Cu7TlS4 (P4/n), neutral thallium-site vacancy, Tl-rich limit | ML-r2SCAN+rVV10 | formation energy: 0.7 eV
Ta5N4 (R-3m), neutral nitrogen-site vacancy, N-rich limit | ML-DFT-r2SCAN | formation energy: 2.1 eV